# Approximate values from a learned model for real and hypothetical materials

Crystal & Method & Remark & Conduction-band offset (second layer minus the first layer) [eV] \\
\hline
Ga₀.₅₆₂₅In₀.₄₃₇₅As/InP₀.₁₂₅As₀.₈₇₅ heterojunction, strained to InP (001) & ML-HSE06 + spin-orbit coupling & this method failed a lab check & -0.1 \\
ZnSe0.5Te0.5/Al0.8125Ga0.1875As on AlP0.75Sb0.25(001) & ML-HSE06 + spin-orbit coupling & this method failed a lab check & -0.1 \\
AlSb₀.₂₅P₀.₇₅/Ga₀.₅In₀.₅P heterojunction, strained to Ge (001) & ML-HSE06 + spin-orbit coupling & this method failed a lab check & 0.3 \\
Ga₀.₀₆₂₅Al₀.₉₃₇₅Sb/In₀.₇₅Ga₀.₂₅As₀.₇₅Sb₀.₂₅ heterojunction, strained to In₀.₈₁₂₅Ga₀.₁₈₇₅Sb (001) & ML-HSE06 + spin-orbit coupling & this method failed a lab check & -1.3 \\